{"formula": "amorphous Sb22As5Se73", "xc": "ML-r²SCAN+D3", "remark": "a learned potential made the glass", "predicted bandgap energy with band tails omitted [eV]": 1.07}
{"formula": "interface of In0.125Ga0.875As0.1875Sb0.8125 with In0.875Al0.125As0.625Sb0.375 (substrate: GaSb(001))", "xc": "ML-HSE06 with spin–orbit coupling", "remark": "this method failed a lab check", "valence band offset ΔEv (positive if lower in In0.875Al0.125As0.625Sb0.375) [eV]": 0.22}